Machine-learning estimates, not calculations

At the ML-DFT-HSE06 level, Mo incorporated on the Be sublattice adjacent to As incorporated on the Be sublattice (MoBe–AsBe) in wurtzite BeO (P63mc) shows an association energy for As_Be^••• + Mo_Be^•• -> (As_Be-Mo_Be)^••••• (positive = bound) of -3.66 eV.

According to estimated DFT-HSE06, the O self-interstitial adjacent to Zn incorporated on the Ga sublattice (O_i–Zn_Ga) in β-Ga2O3 (C2/m) has an association energy for Zn_Ga′ + O_i^× -> (Zn_Ga-O_i)′ (positive = bound) of 0.18 eV.

According to ML-DFT-HSE06, Si incorporated on the N sublattice adjacent to Na incorporated on the Ga sublattice (SiN–NaGa) in wurtzite GaN (remark: shallow levels aren't counted) has a (4+/5+) thermodynamic transition level above the valence band edge of 0.29 eV.

According to ML-estimated DFT-r2SCAN, diffusion of interstitial vanadium in ordered zinc-blende SiGe (F-43m) (net charge 0) has a migration barrier of 1.48 eV.

According to estimated DFT-HSE06, H at an interstitial site adjacent to P incorporated on the Zn sublattice (H_i–P_Zn) in wurtzite ZnO (P63mc) (remark: shallow levels aren't counted) has a (0/2+) thermodynamic transition level above the valence band edge of 2.48 eV.

At the ML-estimated DFT-HSE06 level, Cl at an interstitial site adjacent to F incorporated on the O sublattice (Cl_i–F_O) in rutile (TiO2) shows an association energy for F_O^× + Cl_i′ -> (F_O-Cl_i)′ (positive = bound) of 0.21 eV.

According to ML-DFT-HSE06, diffusion of interstitial As in rhombohedral TaLiO3 (R3c) (singly negative) has a migration barrier of 0.75 eV.

According to surrogate DFT-HSE06, Zr incorporated on the Ga sublattice adjacent to W incorporated on the Ga sublattice (ZrGa–WGa) in zinc-blende GaP (F-43m) has an association energy for W_Ga^• + Zr_Ga^• -> (W_Ga-Zr_Ga)^•• (positive = bound) of -0.12 eV.

According to ML-DFT-HSE06, an O-site vacancy adjacent to Te incorporated on the O sublattice (VO–TeO) in ZnGaInO4 (P2/m) (atomically ordered alloy) has an association energy for Te_O^•• + V_O^•• -> (Te_O-V_O)^•••• (positive = bound) of -0.28 eV.

At the surrogate DFT-HSE06 level, Ta on Si's site next to interstitial N in beta-Si3N4 (P63/m) (remark: shallow levels aren't counted) shows a (0/+) thermodynamic transition level above the valence band edge of 1.38 eV.

According to ML-DFT-HSE06, W incorporated on the Mo sublattice adjacent to B incorporated on the Mo sublattice (WMo–BMo) in molybdenite (MoS2) (P63/mmc) (remark: shallow levels aren't counted) has a (2−/−) thermodynamic transition level above the valence band edge of 0.66 eV.

According to ML-DFT-HSE06, Ga incorporated on the In sublattice adjacent to As incorporated on the In sublattice (GaIn–AsIn) in ZB InP (remark: shallow levels aren't counted) has a (+/2+) thermodynamic transition level above the valence band edge of 0.61 eV.

According to surrogate DFT-HSE06, Fe incorporated on the Hf sublattice adjacent to B incorporated on the Hf sublattice (FeHf–BHf) in monoclinic HfO2 has an association energy for B_Hf^• + Fe_Hf^• -> (B_Hf-Fe_Hf)^•• (positive = bound) of 0.46 eV.

According to surrogate DFT-r2SCAN, diffusion of interstitial Ru in 4H-SiC (P63mc) (singly positive) has a migration barrier of 2.31 eV.

At the ML-estimated DFT-HSE06 level, K at an interstitial site adjacent to Y incorporated on the Ge sublattice (K_i–Y_Ge) in argutite (GeO2) shows an association energy for Y_Ge′ + K_i^• -> (Y_Ge-K_i)^× (positive = bound) of 0.55 eV.

According to surrogate DFT-HSE06, C at an interstitial site adjacent to Ga incorporated on the Si sublattice (C_i–Ga_Si) in low quartz (SiO2) (remark: shallow levels aren't counted) has a (−/0) thermodynamic transition level above the valence band edge of 4.79 eV.

At the ML-estimated DFT-HSE06 level, C on O's site next to interstitial Be in monoclinic ZrO2 (P21/c) shows an association energy for C_O^•••• + Be_i^•• -> (C_O-Be_i)^•••••• (positive = bound) of -0.73 eV.

According to estimated DFT-HSE06, S on As's site next to Y on Ga's site in zinc-blende GaAs (F-43m) has an association energy for S_As^• + Y_Ga^× -> (S_As-Y_Ga)^• (positive = bound) of 0.33 eV.

According to estimated DFT-HSE06, Na incorporated on the Hf sublattice adjacent to F incorporated on the O sublattice (NaHf–FO) in ZrHfO4 (Pc) (atomically ordered alloy) has an association energy for F_O^• + Na_Hf^• -> (F_O-Na_Hf)^•• (positive = bound) of 0.47 eV.

According to ML-predicted DFT-HSE06, Be at an interstitial site adjacent to P incorporated on the F sublattice (Be_i–P_F) in fluorite CaF2 has an association energy for P_F^•••• + Be_i^•• -> (P_F-Be_i)^•••••• (positive = bound) of -1.93 eV.

According to ML-DFT-HSE06, Be on B's site next to F on As's site in cubic BAs (F-43m) has an association energy for neutral pair from neutral constituents (positive = bound) of 2.65 eV.

At the estimated DFT-HSE06 level, As on Al's site next to Hf on Al's site in theta-Al2O3 (C2/m) shows an association energy for As_Al^•• + Hf_Al^• -> (As_Al-Hf_Al)^••• (positive = bound) of -0.9 eV.

According to ML-predicted DFT-HSE06, a substitutional Zn impurity adjacent to a substitutional Si impurity (ZnGe–SiGe) in diamond-cubic Ge has an association energy for neutral pair from neutral constituents (positive = bound) of -0.05 eV.

According to estimated DFT-r2SCAN, Ru migration by the interstitial mechanism in BN (F-43m) (zinc-blende, charge 0) has a migration barrier of 1.64 eV.